# A fitted model's guesses for known or invented materials (not first-principles results)

La<sub>23</sub>Mg<sub>4</sub>Co<sub>7</sub> (P6<sub>3</sub>mc), neutral Co vacancy, Co-rich by ML-r2SCAN -> defect formation energy 0.40 eV
V<sub>6</sub>Fe<sub>5</sub>Ru (Pmmn), neutral Ru vacancy, Ru-rich by ML-r2SCAN -> defect formation energy 2.78 eV
silver(II) sulphate (AgSO<sub>4</sub>) (C2/c), neutral O vacancy, O-rich by ML-r2SCAN -> defect formation energy 1.65 eV
Sb<sub>2</sub>V<sub>4</sub>O<sub>13</sub> (P2<sub>1</sub>/c), neutral O vacancy, O-rich by ML-r2SCAN+U -> defect formation energy 2.41 eV
Cd<sub>2</sub>MgTeO<sub>6</sub> (C2/m), neutral O vacancy, O-rich by ML-HSE06 -> defect formation energy 2.87 eV
Mg<sub>2</sub>CdAs<sub>2</sub> (P6<sub>3</sub>mc), neutral As vacancy, As-rich by ML-r2SCAN+rVV10 -> defect formation energy 2.68 eV
La<sub>4</sub>SiGe<sub>2</sub>As<sub>3</sub>Se<sub>4</sub> (C2/m), neutral Ge vacancy, Ge-rich by ML-r2SCAN+rVV10 -> defect formation energy 0.71 eV
Cu<sub>3</sub>NiSn<sub>2</sub>Pt<sub>8</sub> (C2/m), neutral Pt vacancy, Pt-rich by ML-r2SCAN -> defect formation energy 0.78 eV
N (R-3m), neutral N vacancy, N-rich by ML-r2SCAN+rVV10 -> defect formation energy 1.92 eV
Pb5SeS4 (R-3m), neutral Pb vacancy, Pb-rich by ML-r2SCAN+rVV10 -> defect formation energy 1.76 eV
RhAg<sub>4</sub>Zn<sub>5</sub> (P4/mmm), neutral Rh vacancy, Rh-rich by ML-r2SCAN -> defect formation energy 1.29 eV
K<sub>2</sub>ZnTe<sub>2</sub> (P-4m2), neutral Te vacancy, Te-rich by ML-r2SCAN+rVV10 -> defect formation energy 3.16 eV
Sr<sub>3</sub>Sc<sub>2</sub>(AsO<sub>4</sub>)<sub>4</sub> (P2<sub>1</sub>/c), neutral O vacancy, O-rich by ML-HSE06 -> defect formation energy 2.32 eV
zinc gallium oxide (ZnGa<sub>2</sub>O<sub>4</sub>) (Imma), neutral O vacancy, O-rich by ML-r2SCAN -> defect formation energy 4.66 eV
SrAg<sub>2</sub>GeO<sub>4</sub> (I222), neutral O vacancy, O-rich by ML-r2SCAN -> defect formation energy 2.99 eV
MgIr<sub>4</sub>Rh<sub>6</sub> (I-42m), neutral Rh vacancy, Rh-rich by ML-r2SCAN -> defect formation energy 1.65 eV
BaLa2MnS5 (I4/mcm), neutral Mn vacancy, Mn-rich by ML-r2SCAN -> defect formation energy 3.44 eV
Ga<sub>3</sub>CrTe<sub>6</sub> (R-3m), neutral Ga vacancy, Ga-rich by ML-r2SCAN+rVV10 -> defect formation energy 1.38 eV
SiTi<sub>3</sub>Se<sub>6</sub> (P-31c), neutral Si vacancy, Si-rich by ML-r2SCAN -> defect formation energy -0.20 eV
AgIBr<sub>2</sub> (C2/m), neutral Br vacancy, Br-rich by ML-r2SCAN -> defect formation energy 1.16 eV
HgZnSe2 (Pmn21), neutral Hg vacancy, Hg-rich by ML-r2SCAN+rVV10 -> defect formation energy 1.67 eV
Mn<sub>2</sub>FeGeN (P4/mmm), neutral N vacancy, N-rich by ML-r2SCAN -> defect formation energy 1.22 eV
V<sub>3</sub>Ru (Pm-3n), neutral Ru vacancy, Ru-rich by ML-r2SCAN -> defect formation energy 4.50 eV
Zr<sub>4</sub>TaC<sub>4</sub> (I4/m), neutral C vacancy, C-rich by ML-r2SCAN -> defect formation energy 1.95 eV